{"formula": "In6Pd2Tl", "sg": "C2/m", "xc": "ML-r2SCAN", "Im ε_inter at ħω = 2 eV": 22.3}
{"formula": "AgAl4Cu2Ga", "sg": "R-3m", "xc": "ML-r2SCAN", "Im ε_inter at ħω = 2 eV": 28.9}
{"formula": "Ge3IrSc3", "sg": "C2/m", "xc": "ML-r2SCAN", "Im ε_inter at ħω = 2 eV": 14.2}
{"formula": "Sr6MgSi2", "sg": "Immm", "xc": "ML-r2SCAN", "Im ε_inter at ħω = 2 eV": 10.7}
{"formula": "C3La16N11Nb6", "sg": "R3", "xc": "ML-r2SCAN", "Im ε_inter at ħω = 2 eV": 12.3}
{"formula": "AgPo5S", "sg": "P4/mmm", "xc": "ML-r2SCAN", "Im ε_inter at ħω = 2 eV": 12.1}
{"formula": "Ca6In2N", "sg": "Fm-3m", "xc": "ML-r2SCAN", "Im ε_inter at ħω = 2 eV": 13.8}
{"formula": "AlPtCu", "sg": "P3m1", "xc": "ML-r2SCAN", "Im ε_inter at ħω = 2 eV": 11.2}
{"formula": "PdSc4Si", "sg": "I41/amd", "xc": "ML-r2SCAN", "Im ε_inter at ħω = 2 eV": 15.0}
{"formula": "Ag4Cu5", "sg": "C2/m", "xc": "ML-r2SCAN", "Im ε_inter at ħω = 2 eV": 3.37}
{"formula": "Cu2Pd2Zn3", "sg": "P2/m", "xc": "ML-r2SCAN", "Im ε_inter at ħω = 2 eV": 8.9}
{"formula": "Ge2La2Pd5", "sg": "P4/mmm", "xc": "ML-r2SCAN", "Im ε_inter at ħω = 2 eV": 18.7}
{"formula": "BaSrCuPd", "sg": "R3m", "xc": "ML-r2SCAN+rVV10", "Im ε_inter at ħω = 2 eV": 8.7}
{"formula": "CaFe3Sn2", "sg": "P63/mmc", "xc": "ML-r2SCAN", "Im ε_inter at ħω = 2 eV": 13.2}
{"formula": "La2TiRu5B2", "sg": "P4/mbm", "xc": "ML-r2SCAN", "Im ε_inter at ħω = 2 eV": 17.8}
{"formula": "B4CaLaMn4", "sg": "P4/mmm", "xc": "ML-r2SCAN", "Im ε_inter at ħω = 2 eV": 14.4}